Machine-learning estimates, not calculations

HfO2 [Pca21], Sc on Hf's site next to interstitial N | ML-estimated HSE06 (remark: shallow levels aren't counted) | distance of the +3/+2 level below the conduction band 5.31 eV
wurtzite GaN, As_Ga substitutional defect with the Cd_Ga substitutional defect as its nearest neighbour | ML-estimated HSE06 | energy gain upon As_Ga(0) + Cd_Ga(-1) → As_Ga–Cd_Ga(-1) 0.25 eV
bixbyite Sc2O3, K_i interstitial beside magnesium on the scandium site | ML-estimated HSE06 | complex binding energy, Mg_Sc(0) + K_i(+1) → Mg_Sc–K_i(+1) 0.38 eV
wurtzite BeO, I occupying one O site paired with the B_Be substitutional defect at nearest-neighbour distance | estimated HSE06 (remark: shallow levels aren't counted) | (0/-2) level measured from the valence band maximum 7.65 eV
rock-salt ZrN, Ca_N bound to a nearest-neighbour N vacancy | ML-predicted r2SCAN | migration enthalpy 3.55 eV
rhombohedral LiTaO3, Br_int, q = -1 | surrogate HSE06 | activation energy for migration 1.03 eV
zinc-blende GaP, Sc_Ga substitution beside antimony in place of one gallium atom | ML-estimated HSE06 | E_B (neutral) 0.14 eV
w-AlN, Na occupying one Al site in the first coordination shell of Sn substituting for Al | ML-predicted HSE06 | complex binding energy with E_F at the conduction band's bottom -0.53 eV